# ML estimates

In1 S5 Sc1 Sr2 (Cmc2₁) by ML-r2SCAN+rVV10 → cohesive energy 4.8 eV/atom
I4/mcm CuAl2(211) on Fm-3m MgO(100) by ML-r2SCAN+rVV10 with HSE06 band edges (remark: this method failed a lab check) → Schottky barrier height for holes 4.0 eV
In4N5 (Fm-3m) by ML-LDA → elastic modulus (E) 144 GPa
Ge1 Mn3 Ta2 (Pmm2) by ML-r2SCAN → ρλ figure of merit along the worst transport axis 31 ×10⁻¹⁶ Ω m²
Y8Sc2La (C2/m) by ML-r2SCAN → DOS(EF) 1.2 per eV per atom
Br1 F4 Li1 Np1 (C2/m) by ML-r2SCAN shifted to the HSE06 gap → ideal solar cell efficiency η (thickness L = 0.5 μm, direct absorption) 2 %
Cs1 Rb1 Sb4 Ta2 (I4/mcm) by ML-r2SCAN → first (lowest) plasmon energy 11 eV
rubidium cadmium bromide (Pnma) by ML-r2SCAN with spin–orbit coupling → energy separation of the spin-split valence bands 0.0 meV
Cs2SeI6 (Fm-3m) by ML-r2SCAN+rVV10 and r2SCAN → maximum polar LO phonon wavenumber 181 cm^-1
As1 Mg1 P1 Si1 (Cc) by ML-r2SCAN+rVV10 and r2SCAN → maximum harvesting FOM (e31,f)²/(ε_0ε_r) 0.9 GPa
Al4 Co2 Rh2 Ti1 Zn1 (Cmm2) by ML-r2SCAN → electronic density of states N(EF) with SO coupling 0.26 per eV per atom
LiPdCrO4 (Imma) by ML-r2SCAN+U → largest magnetic moment from the spin density integrated over an atomic sphere 2.5 Bohr magnetons
Rh2 Sn4 Sr1 Zn1 (R3̄m) by ML-r2SCAN → fraction of incident sunlight absorbed by an opaque specimen 43 %
Co1 Mg6 N5 (P6₃/mcm) by ML-r2SCAN → vibrational contribution to the free energy at 100 K 70 meV per atom
N3 O2 P2 Sc1 (P2₁/c) by ML-DD-r2SCANH with spin-orbit coupling → Eg^dir − Eg (DD-r2SCANH) 0.07 eV
Cd1 H1 I1 S1 (P6₃mc) by ML-r2SCAN+rVV10 shifted to the HSE06 gap → constringence 16
Mn1 O13 Zr6 (R3̄), at 300 kelvin by ML-r2SCAN+U → phonon thermal conductivity κph in grains of size 100 nm 3.0 W/m-K
Bi3 Ge9 Ni4 Sn10 (Iba2) by ML-r2SCAN (remark: probably metallic, and in good metals electrons carry most of the heat) → κL,min 0.55 W/m-K
Cr1 F6 Na1 (R3̄m) by ML-r2SCAN+U shifted to the HSE06 gap → long-wavelength birefringence 0.015
NbNiTe5 (Cmcm) by ML-r2SCAN+rVV10 → imaginary relative permittivity (2nk) at 633 nm 14
TaAl₃ contact on CdTe(001) by ML-r2SCAN with HSE06 band edges (remark: this method failed a lab check) → Schottky barrier height for holes 1.0 eV
As7 Ge4 S24 V1 (R3̄) by ML-r2SCAN+rVV10 → vibrational contribution to the free energy at 200 K 21 meV per atom
H8 I4 O2 Pb18 (C2/m) by ML-r2SCAN+rVV10 → electron effective mass along c 0.4 m_e
Sr5In2Al3Ni (P-6m2) by ML-r2SCAN → ρ·λ 34 ×10⁻¹⁶ Ω m²
Cr7 Ir9 Mn1 Si14 (P4mm) by ML-HSE06 → predicted lowest direct bandgap including spin-orbit interaction 0.6 eV
Au4 Cr3 Te12 Zn2 (C2/m) by ML-r2SCAN+rVV10 → maximum on-site magnetic moment 3.2 Bohr magnetons
Rh2WSn (P4/mmm) by ML-r2SCAN → bulk modulus (K) 238 GPa
Ag1 Au3 In1 La6 Nb1 Sc1 (P4/mmm) by ML-r2SCAN → small-sphere absorption in water over the 700–1350 nm range 5.0 μm²/μm³
Al4 Mg3 Ru1 (P4/mmm) by ML-r2SCAN → mean imaginary part of the interband dielectric function from 800 to 2500 nm 45
Cr1 Pt8 Rh2 (C2/m) by ML-r2SCAN → N(EF) 1.3 per eV per atom
F8 O2 Te1 Ti3 W2 (P2₁2₁2₁) by ML-r2SCAN+U → vibrational contribution to the free energy at 200 K 37 meV per atom
B10 Ni1 Sr1 Y1 (Pnma) by ML-r2SCAN → imaginary part of the dielectric constant due to interband transitions at 5 eV 7.2